Rough figures, taken from calculations and perturbed at random

Compound & System & Functional & Remark & Result \\
\hline
monoclinic hafnium(IV) oxide & In dopant on a Hf site neighboring an In dopant on a Hf site & approximate hybrid DFT (HSE06) & - & binding energy (positive if they attract) (In_Hf(0) + In_Hf(0) → In_Hf–In_Hf(0)) 0.8 eV \\
4H-carborundum & P dopant on a C site neighboring an As dopant on a Si site & approximate hybrid DFT (HSE06) & As_Si–P_C(0) can rearrange into a lower defect & binding energy (positive if they attract) (As_Si(+1) + P_C(+1) + 2 e⁻ → As_Si–P_C(0)) 0.84 eV \\